Surrogate-model predictions

ML-estimated DFT (r2SCAN) gives diffusion of interstitial titanium in monoclinic hafnia (q=+1) a migration barrier of 2.8 eV. ML-estimated hybrid DFT (HSE06) predicts that the complex formed by interstitial chromium and fluorine incorporated on the oxygen sublattice in α-aluminum oxide (No. 167) has a pair binding energy (F_O⁻¹ + Cr_i⁻¹ + e⁻ -> (F_O-Cr_i)⁻³, > 0 is attractive) of 1.71 eV. estimated hybrid DFT (HSE06) predicts that a vacancy of Si next to interstitial Cu in alpha-quartz SiO2 (P3221) has a pair binding energy (EF at the CBM, > 0 is attractive) of 1.54 eV. ML-predicted hybrid DFT (HSE06) gives the complex formed by interstitial lithium and arsenic incorporated on the nitrogen sublattice in aluminum nitride (AlN) a pair binding energy (As_N⁰ + Li_i⁺¹ -> (As_N-Li_i)⁺¹, > 0 is attractive) of 0.23 eV. ML-estimated hybrid DFT (HSE06) gives the complex formed by cadmium incorporated on the zirconium sublattice and beryllium incorporated on the hafnium sublattice in monoclinic HZO (HfZrO4) (No. 7) (ordered alloy) (remark: shallow levels aren't counted) a (-2/-1) CTL below the CBM of 4.16 eV. ML-predicted DFT (r2SCAN) gives diffusion of interstitial antimony in rhombohedral LAO (q=+3) a migration barrier of 1.88 eV. ML-predicted hybrid DFT (HSE06) gives Cd on In's site next to interstitial N in bixbyite In2O3 (Ia-3) a pair binding energy (Cd_In⁻¹ + N_i⁺¹ -> (Cd_In-N_i)⁰, > 0 is attractive) of 0.86 eV. surrogate hybrid DFT (HSE06) predicts that the complex formed by interstitial chromium and tantalum incorporated on the gallium sublattice in gallium nitride (GaN) (remark: shallow levels aren't counted) has a (+2/+3) CTL above the VBM of 1.37 eV. ML-predicted hybrid DFT (HSE06) gives S on Te's site next to interstitial Co in zinc-blende CdTe (F-43m) a pair binding energy (S_Te⁰ + Co_i⁺¹ -> (S_Te-Co_i)⁺¹, > 0 is attractive) of 0.13 eV. estimated hybrid DFT (HSE06) predicts that the complex formed by interstitial hydrogen and oxygen incorporated on the antimony sublattice in gallium antimonide (GaSb) has a pair binding energy (O_Sb⁺¹ + H_i⁺¹ -> (O_Sb-H_i)⁺², > 0 is attractive) of 0.94 eV. ML-estimated DFT (r2SCAN) predicts that vacancy-assisted diffusion of substitutional manganese on germanium sites in germanium (Ge) (q=0) has a migration barrier of 0.88 eV. ML-estimated hybrid DFT (HSE06) predicts that the complex formed by a missing oxygen atom and cadmium incorporated on the germanium sublattice in alpha-quartz germania (No. 152) (remark: shallow levels aren't counted) has a (-1/0) CTL above the VBM of 3.91 eV.